Machine-learning estimates, not calculations

According to ML-r2SCAN+rVV10, I4/mmm SrGa4(112) on F-43m InAs(110) (remark: this method failed a lab check: work of separation) has an interface separation energy of 1.09 J/m2.
According to ML-r2SCAN+rVV10, ZrIr3(110) on a Cs(110) substrate has an interface separation energy of 1.25 J/m2.